README: all listed values are machine-learned estimates of what the stated method would give and should not be cited as calculations or measurements. Some random noise has been added.

Next is the complex formed by a chlorine interstitial and a zirconium vacancy in monoclinic ZrO2 (P21/c, no. 14), where estimated HSE puts the binding energy (positive if they attract) (between neutral defects) at 5.2 eV.
The short answer is that the estimated HSE pair binding energy (neutral pair from neutral constituents, positive = bound) for Fe at an interstitial site complexed with Sr-site Fe (Feᵢ–Fe_Sr) in antiferrodistortive STO is 2.0 eV.
Estimated HSE puts the pairing energy for neutral pair from neutral constituents (positive if bound) for substitutional bismuth on the boron site next to substitutional silicon on the nitrogen site in boron nitride (BN) (#216) at 4.7 eV.
What does estimated HSE give for the Eb (neutral pair from neutral constituents, > 0 is attractive) of F on Sb's site next to interstitial Ta in zinc-blende GaSb (F-43m)? 2.4 eV.
Based on estimated HSE, the association energy (isolated defects minus complex) for neutral pair from neutral constituents for a complex of Bi at the In position and an As vacancy defect (Bi_In–Vac_As) in CuAu-I ordered InGaAs2 (long-range-ordered alloy) is estimated at about 1.39 eV.
The estimated HSE data give the Eb (neutral pair from neutral constituents, positive means attraction) for a pair made of a substitutional Ru impurity at the B site and interstitial Pd in cubic BAs (F4̄3m) as 1.86 eV.
The binding energy (positive if they attract) (between neutral defects) that estimated HSE assigns to W<sub>i</sub>-Zr<sub>i</sub> in zinc telluride (ZnTe) is about 1.45 eV.
